Ba2CaRh9 [R-3m]; ML-r²SCAN; g(EF) 0.9 per eV per atom